| Compound | Symmetry | Case | Theory | Remark | Result |
|---|---|---|---|---|---|
| orthorhombic Ta7NbW4 | Immm, No. 71 | Ta–W antisite pair, charge: 0 | ML-DFT-r2SCAN | - | close anti-site pair energy -0.1 eV |
| monolayer BiOCl on Cu(111) | - | - | ML-r2SCAN+rVV10 with HSE06 band edges | this method failed a lab check | n-type barrier height -0.2 eV |
| trigonal Ag2TeCl6 | P-31m, No. 162 | (0001) surface | ML-r2SCAN+rVV10 | - | ionization potential (IP) 6.9 eV |
| Ca4Bi2O(001)/hexagonal MoS2(0001) | - | - | ML-r2SCAN+rVV10 with HSE06 band edges | - | band offset VBM(Ca4Bi2O) − VBM(MoS2) 1.5 eV |
| Pm-3m PrMg(110) on Pm-3m SrTiO3(110), fit 2 | - | - | ML-r2SCAN+rVV10 | this method failed a lab check | separation work 2.3 J/m² |
| hexagonal Sc3Pd2Zr3 | P-62m, No. 189 | (11-21) surface | ML-DFT-r2SCAN | - | energy of hydrogen adsorption with the regularized-restored SCAN (r²SCAN) functional -1.3 eV |
| cubic MnIrZnGe | F-43m, No. 216 | - | ML-DFT-r2SCAN | - | predicted energy gap 0.0 eV |
| trigonal MgBeSe2 | P3112, No. 151 | neutral V(Se), Se-rich | ML-r2SCAN+rVV10 | - | E_form 4.3 eV |